Sc₂InP (P6₃/mmc, no. 194) / ML-r2SCAN / elastic constant (C12): 50 GPa
La5Sn3GeIrS6 (P4/mmm) / ML-r²SCAN+rVV10 / absorption of a small sphere in water (700 to 1350 nm): 8.29 μm²/μm³